# Output of a DFT surrogate for possibly hypothetical materials (not simulated directly)

At the ML-r2SCAN level, the (110) surface plane of In1 Ir1 Rh1 Zr1 (No. 216) shows a work function φ of 4.30 eV.
At the ML-r2SCAN level, the (110) surface plane of Ca4 Pd4 Sn3 (No. 15) shows a work function φ of 2.94 eV.
At the ML-r2SCAN level, the (11-20) surface plane of In1 Ir2 Y1 (No. 194) shows a work function φ of 4.01 eV.
At the ML-r2SCAN level, the (101) surface of InRuZn2 (I4/mmm) shows a work function φ of 4.22 eV.
According to ML-r2SCAN, the (110) surface plane of Cu4 Hf1 W1 (No. 216) has a work function φ of 4.50 eV.
At the ML-r2SCAN level, the (221) surface plane of Al21 Cu15 Ni5 Rh11 (No. 65) shows a work function φ of 4.83 eV.
According to ML-r2SCAN+rVV10, the (001) surface of La2NiSb4 (P-4m2) has a work function φ of 4.73 eV.
According to ML-r2SCAN, the (221) surface plane of Bi1 Ta3 (No. 223) has a work function φ of 3.89 eV.
According to ML-r2SCAN, the (001) surface plane of La1 O1 Rb1 Sb2 Zn2 (No. 129) has a work function φ of 1.50 eV.
At the ML-r2SCAN level, the (210) surface plane of Cu1 O4 Pd2 (No. 227) shows a work function φ of 5.45 eV.
According to ML-PBEsol, the (107) surface of Rh2Al (I4/mmm) has a work function φ of 4.91 eV.
At the ML-r2SCAN level, the (100) surface plane of Ge8 Ni3 Y4 (No. 25) shows a work function φ of 4.07 eV.